Surrogate-model predictions

{"formula": "I-4 ZnGa2Se4(100) on P21/m HfSe3(001)", "xc": "surrogate r2SCAN+rVV10", "work of separation W_sep [J/m²]": 0.18}
{"formula": "cubic Ti2C(100) grown on hexagonal Lu(0001)", "xc": "surrogate r2SCAN+rVV10", "work of separation W_sep [J/m²]": 2.97}
{"formula": "orthorhombic OsP2(010) grown on tetragonal NiSi3P4(102)", "xc": "surrogate r2SCAN+rVV10", "work of separation W_sep [J/m²]": 2.53}
{"formula": "P21/c As2Se3(010) on Pm-3m BaSnO3(110)", "xc": "surrogate r2SCAN+rVV10", "work of separation W_sep [J/m²]": 0.64}
{"formula": "Fm-3m Co2FeSi(100) on I-4 ZnGa2Te4(100)", "xc": "surrogate r2SCAN+rVV10", "remark": "this method failed a lab check: work of separation", "work of separation W_sep [J/m²]": 1.63}
{"formula": "Os(0001) on LaScO3(001)", "xc": "surrogate r2SCAN+rVV10", "remark": "this method failed a lab check: a work of adhesion's change between two substrates", "work of separation W_sep [J/m²]": 1.65}
{"formula": "I41md NbAs(103) on I-4 ZnGa2S4(100)", "xc": "surrogate r2SCAN+rVV10", "remark": "this method failed a lab check: work of separation", "work of separation W_sep [J/m²]": 0.47}
{"formula": "R-3m MgAl2Se4(0001) on Pnma SrGd2O4(100)", "xc": "surrogate r2SCAN+rVV10", "work of separation W_sep [J/m²]": 0.27}
{"formula": "cubic HoTl(100) grown on orthorhombic Cr3C(011)", "xc": "surrogate r2SCAN+rVV10", "work of separation W_sep [J/m²]": 3.83}
{"formula": "R-3m KNdTe2(10-14) on Pm-3m Na3OCl(110)", "xc": "surrogate r2SCAN+rVV10", "work of separation W_sep [J/m²]": 0.77}
{"formula": "trigonal PtSe2(0001) grown on tetragonal FeNi(101)", "xc": "surrogate r2SCAN+rVV10", "work of separation W_sep [J/m²]": 1.7}
{"formula": "cubic Na(100) grown on tetragonal BaMoO4(001)", "xc": "surrogate r2SCAN+rVV10", "remark": "this method failed a lab check: work of separation", "work of separation W_sep [J/m²]": 0.4}